Machine-learning estimates for materials that may not exist (not calculations):

Task: estimate the ML-r2SCAN + spin-orbit coupling result for trigonal Sr₃Mg₃Te₂Se₅ (space group P-3m1).
Answer: valence-band spin-splitting energy 0.0 meV